{"formula": "Na2Cu2ZrS4(11-1)", "sg": "C2/m", "xc": "ML-r2SCAN+rVV10", "ionization potential [eV]": 4.19}
{"formula": "Ac2Zn2O5(11-1)", "sg": "C2/c", "xc": "ML-DFT (r2SCAN)", "ionization potential [eV]": 4.61}
{"formula": "Bi4FeS7(001)", "sg": "C2/m", "xc": "ML-DFT (r2SCAN)", "ionization potential [eV]": 4.69}
{"formula": "ZrGe2O6", "sg": "P42/mnm", "case": "(110) surface", "xc": "ML-DFT (r2SCAN)", "ionization potential [eV]": 7.86}
{"formula": "iron vanadate (FeVO4)", "sg": "P-42_1m", "case": "(110) face", "xc": "ML-DFT (r2SCAN)", "ionization potential [eV]": 7.21}
{"formula": "Zn2GaO2N", "sg": "P3m1", "case": "(0001) surface", "xc": "ML-DFT (r2SCAN)", "ionization potential [eV]": 5.97}
{"formula": "CsSeS(001)", "sg": "C2", "xc": "ML-r2SCAN+rVV10", "ionization potential [eV]": 3.93}
{"formula": "Mg2PdO4(170)", "sg": "Cmmm", "xc": "ML-DFT (r2SCAN)", "ionization potential [eV]": 5.75}
{"formula": "RuSe2", "sg": "Pa-3", "case": "(100) surface", "xc": "ML-r2SCAN+rVV10", "ionization potential [eV]": 5.17}
{"formula": "GaK2NaZn2Si2", "sg": "Pnma", "case": "(001) surface", "xc": "ML-DFT (r2SCAN)", "ionization potential [eV]": 2.31}
{"formula": "NaBiO(SO4)", "sg": "P-1", "case": "(001) surface", "xc": "ML-DFT (r2SCAN)", "ionization potential [eV]": 6.83}
{"formula": "GeSi2O2(010)", "sg": "C2", "xc": "ML-DFT (r2SCAN)", "ionization potential [eV]": 5.26}
{"formula": "RbNaAuTe", "sg": "Pmmn", "case": "(010) surface", "xc": "ML-DFT (r2SCAN)", "ionization potential [eV]": 2.73}
{"formula": "NaAlSi2O6", "sg": "C2/c", "case": "(110) surface", "xc": "ML-DFT (r2SCAN)", "ionization potential [eV]": 7.62}
{"formula": "SiGe", "sg": "P3m1", "case": "(11-20) surface", "xc": "ML-DFT (r2SCAN)", "ionization potential [eV]": 4.98}
{"formula": "Na2SiS3(100)", "sg": "Cmc2_1", "xc": "ML-DFT (r2SCAN)", "ionization potential [eV]": 5.16}
{"formula": "BiMnInO5", "sg": "Pbam", "case": "(001) surface", "xc": "ML-r2SCAN+U", "ionization potential [eV]": 5.24}
{"formula": "calcium orthovanadate (Ca3V2O8)", "sg": "R-3c", "case": "(11-20) face", "xc": "ML-DFT (r2SCAN)", "ionization potential [eV]": 5.94}
{"formula": "ZnLuPS(11-20)", "sg": "R3m", "xc": "ML-DFT (r2SCAN)", "ionization potential [eV]": 4.90}
{"formula": "Ga6Ag6Te2SeS9(010)", "sg": "P-1", "xc": "ML-r2SCAN+rVV10", "ionization potential [eV]": 5.85}
{"formula": "HgCd4BeTe6", "sg": "P-421m", "case": "(103) surface", "xc": "ML-r2SCAN+rVV10", "ionization potential [eV]": 5.45}
{"formula": "TiSiOF6(10-14)", "sg": "R3m", "xc": "ML-r2SCAN+rVV10", "ionization potential [eV]": 9.89}
{"formula": "BaBi3O4SeBr", "sg": "P4/nmm", "case": "(001) surface", "xc": "ML-DFT (r2SCAN)", "ionization potential [eV]": 5.50}
{"formula": "Cd5Ga2S8(001)", "sg": "P2", "xc": "ML-r2SCAN+rVV10", "ionization potential [eV]": 6.15}